# A fitted model's guesses for possibly hypothetical materials (not calculations)

[ML-r²SCAN+rVV10] Na2PuSnTe4 (No. 10): largest spin magnetic moment in an atom-centered sphere = 4.85 μB
[ML-r2SCAN] Fe4GeRe (No. 74): largest spin magnetic moment in an atom-centered sphere = 2.72 μB
[ML-r2SCAN] Fe2Mg3PtS16Tb6 (No. 62) (remark: 4f moments left out): largest spin magnetic moment in an atom-centered sphere = 3.47 μB
[ML-r2SCAN] IrMnTi2 (No. 225): largest spin magnetic moment in an atom-centered sphere = 0.45 μB
[ML-r²SCAN+rVV10] Rb3Ce2GeS6 (C2/m): largest spin magnetic moment in an atom-centered sphere = 0.64 μB
[ML-r2SCAN] MoNbRu2 (No. 123): largest spin magnetic moment in an atom-centered sphere = 0.45 μB
[ML-r2SCAN] MnRuSc4 (No. 123): largest spin magnetic moment in an atom-centered sphere = 3.59 μB
[ML-r2SCAN] AlBCFe2 (No. 63): largest spin magnetic moment in an atom-centered sphere = 1.62 μB
[ML-r2SCAN] Li2MoTe3 (No. 8): largest spin magnetic moment in an atom-centered sphere = 1.14 μB
[ML-r2SCAN] IrMgRhSe4 (No. 63): largest spin magnetic moment in an atom-centered sphere = 0.56 μB
[ML-r2SCAN] Mg2Zr6Ti10VSn2 (P-31m): largest spin magnetic moment in an atom-centered sphere = 1.82 μB
[ML-r²SCAN+U+rVV10] BaF6KMn (No. 1): largest spin magnetic moment in an atom-centered sphere = 3.33 μB
[ML-r²SCAN+U] AuCoNa4O5 (No. 63): largest spin magnetic moment in an atom-centered sphere = 2.75 μB
[ML-r2SCAN] IrMgRh4 (No. 12): largest spin magnetic moment in an atom-centered sphere = 0.36 μB
[ML-r2SCAN] CoSe8Ta4 (No. 194): largest spin magnetic moment in an atom-centered sphere = 1.99 μB
[ML-r2SCAN] RuPdGe (Pnma): largest spin magnetic moment in an atom-centered sphere = 0.58 μB
[ML-r2SCAN] CrIrKO6 (No. 25): largest spin magnetic moment in an atom-centered sphere = 1.00 μB
[ML-r2SCAN] FeCu9Al2 (P4/mmm): largest spin magnetic moment in an atom-centered sphere = 3.09 μB
[ML-r²SCAN+U] Fe3MnO10Sr4 (No. 14): largest spin magnetic moment in an atom-centered sphere = 3.79 μB
[ML-r2SCAN] Al5Co6Ho (No. 65) (remark: 4f moments left out): largest spin magnetic moment in an atom-centered sphere = 0.79 μB
[ML-r2SCAN] Fe12Ge2Si18Sr3Ti4 (No. 121): largest spin magnetic moment in an atom-centered sphere = 1.56 μB
[ML-r2SCAN] B2Co2Hf (No. 139): largest spin magnetic moment in an atom-centered sphere = 0.34 μB
[ML-r2SCAN] Ca2Cr9Ir6NiY9 (No. 174): largest spin magnetic moment in an atom-centered sphere = 3.08 μB
[ML-r²SCAN+rVV10] CrPS3 (R-3): largest spin magnetic moment in an atom-centered sphere = 2.81 μB
[ML-r2SCAN] Mg9Ni4Y11 (No. 65): largest spin magnetic moment in an atom-centered sphere = 0.18 μB
[ML-r²SCAN+U] Ba4CoO8Sb (No. 65): largest spin magnetic moment in an atom-centered sphere = 2.91 μB
[ML-r²SCAN+rVV10] CuF2Te6 (No. 2): largest spin magnetic moment in an atom-centered sphere = 0.39 μB
[ML-r2SCAN] CoPt6Te5 (No. 148): largest spin magnetic moment in an atom-centered sphere = 1.74 μB
[ML-r²SCAN+rVV10] CuO2Sb2Sr7 (No. 139): largest spin magnetic moment in an atom-centered sphere = 0.52 μB
[ML-r2SCAN] TaV2AuO (P4/mmm): largest spin magnetic moment in an atom-centered sphere = 1.58 μB
[ML-r2SCAN] Fe2Ir9Mn (No. 123): largest spin magnetic moment in an atom-centered sphere = 3.40 μB
[ML-r2SCAN] GeLaNNi2 (No. 63): largest spin magnetic moment in an atom-centered sphere = 0.33 μB